Task: estimate the ML-r2SCAN0 result for Ca23MgHf4O32 [Cmmm].
Answer: formation energy -3.3 eV/atom

Task: estimate the ML-r2SCAN+U result for Mn2IrO6 [P4_2/mnm].
Answer: formation energy -1.6 eV/atom